Estimates for ideal, clean interfaces

| crystal | theory | remark | result |
|---|---|---|---|
| cubic RbF(100) with a tetragonal BaHfN2(001) overlayer | ML-r2SCAN+rVV10 | - | ideal work of separation (W_sep) 0.83 J m-2 |
| rhombohedral MoB2(10-14) with a cubic LaMg(100) overlayer | ML-r2SCAN+rVV10 | - | ideal work of separation (W_sep) 2.74 J m-2 |
| P4/mmm CoPt(101) on Im-3m Cr(110) | ML-r2SCAN+rVV10 | - | ideal work of separation (W_sep) 5.19 J m-2 |
| trigonal CaMg2As2(0001) with a cubic InP(111)A overlayer | ML-r2SCAN+rVV10 | - | ideal work of separation (W_sep) 0.97 J m-2 |
| Tl(0001)–Y2Si2O7(110) (thortveitite type) interface | ML-r2SCAN+rVV10 | this method failed a lab check: a work of adhesion's change between two substrates | separation work 0.5 J m-2 |
| monoclinic ScTaO4(110) with an orthorhombic NaAlF4(010) overlayer | ML-r2SCAN+rVV10 | - | ideal work of separation (W_sep) 1.11 J m-2 |
| tetragonal Sn(100) with a cubic LaS(100) overlayer | ML-r2SCAN+rVV10 | - | ideal work of separation (W_sep) 1.52 J m-2 |
| rhombohedral Ba3As2O8(01-12) with an orthorhombic ZnAs(010) overlayer | ML-r2SCAN+rVV10 | - | ideal work of separation (W_sep) 0.73 J m-2 |